Estimates, from a fitted model

Table. ML-estimated bulk modulus [GPa].
Re0.13Fe0.87 = 179
Ba8Si2PdO14 = 82
Dy2Ti2Te7 = 38.5
C6H4F6BrN = 9.4